Estimates, from a fitted model

For each compound: ML-estimated band gap [eV]; ML-estimated dielectric constant ε_∞
AgHoSiSe4: 2.15, 7.1
Na0.75Li0.25Cl: 8.38, 2.4
Cd3AsSe4Cl: 2.20, 6.5
Ga2FeTe0.11S3.89 (space group Fd-3m): 1.69, 6.6
Cs2Pt0.96Pd0.04I6: 1.24, 5.4
BaCoOSe: 1.27, 5.4
B3.9Lu0.1C: 1.45, 7.9
Al3AsTe3: 1.84, 7.5
Ba2V3S18Se5: 1.39, 6.1
LiZnAs0.99Sb0.01: 1.44, 10
Rb2Sn2Zn3S7.36Te0.64: 2.50, 4.6
K3Sr3InP4: 1.53, 6.3
ZrTl6SeI8: 1.92, 6.4
Ba2SbS1.69Se0.31I3: 2.05, 5.2
Cs2Hf0.99Re0.01Cl6 (space group Fm-3m): 4.33, 2.7
PCd2BiO6: 3.34, 3.9
BaGa0.06B1.94O4: 6.01, 2.7
PPdO0.15S0.85 (space group Pbcn): 1.35, 11
Cs2TiCu2S4: 2.29, 5.1
KBr0.02Cl0.98: 8.27, 2.2
LiTe2InO6 (space group Pnma): 4.10, 4.0
Cs3Mn2I7 (space group I4/mmm): 3.66, 3.6
Ba0.2Sr0.8Te: 3.32, 5.4
CaCe2O4 (space group I-43d): 3.04, 4.1